Task: estimate the ML-r²SCAN+rVV10 result for monolayer SnS2 on ZrSiS.
Answer: unrelaxed W$_{sep}$ 0.24 J/m²